Predictions of a model fitted to DFT for materials that may not exist (not simulated directly):

With ML-HSE06, we obtain for amorphous 33.9SiO₂–33.9MgO–13Al₂O₃–19.2TiO₂ (mol%) (remark: a learned potential made the glass) an estimated gap with tail states of 4.6 eV.

With ML-HSE06, we obtain for amorphous 85.7SiO₂–10.3Ta₂O₅–4La₂O₃ (mol%) (remark: a learned potential made the glass) an estimated gap with tail states of 5.4 eV.